## LaGeSbO6 (space group P2/m)
ML-GW (G₀W₀@r2SCAN) results
predicted VBM–CBM gap: 5.86 eV

## NaBO2 (space group P4_1, tetragonal)
ML-r2SCAN results
effective mass of holes: 9.7 m_0

## Ag(001)/SiO2(0001) (quartz type) interface
ML-r2SCAN+rVV10 results
remark: this method failed a lab check
separation work: 0.31 J m-2

## RhSn/SiGe(110) interface
ML-r2SCAN results
specific interface energy γi: 0.37 J m-2

## TlScCl4 (space group C2/c), Sc and Tl on each other's sites, charge: 0
ML-r2SCAN results
formation energy of a pair of neighbouring anti-site defects: 2.03 eV

## YO4 (space group P4/mcc, tetragonal)
ML-PBEsol + SOC results
electrical resistivity at 300 K: 78 μΩ·cm

## amorphous Co39Zr48P13
ML-r2SCAN results
remark: a learned potential made the glass; the modulus is about 15% above a fully relaxed glass's
modulus of elasticity in tension: 113 GPa

## Np4ZrS3 (space group R-3m), (10-17) surface
ML-LDA results
work function φ: 3.32 eV

## Ga0.3125In0.6875P/In0.9375Ga0.0625As0.3125P0.6875 heterojunction, strained to In0.375Ga0.625As (001)
ML-HSE06 + SOC results
remark: this method failed a lab check
valence band step from the second layer to the first layer: -0.19 eV

## SnCo2P (space group Pmmn, orthorhombic), neutral phosphorus vacancy (V_P), under phosphorus-rich conditions
ML-r2SCAN+rVV10 results
ΔEf: 3.08 eV

## Li2CN2 (space group I4/mmm, tetragonal), oxygen incorporated on the nitrogen sublattice (O_N)
ML-HSE06 results
remark: further charges may be stable
(1-/0) acceptor level above the valence band: 3.65 eV

## (100) Pt4Sr2P3 surface (space group I-4m2, tetragonal)
ML-r2SCAN results
work function φ: 3.85 eV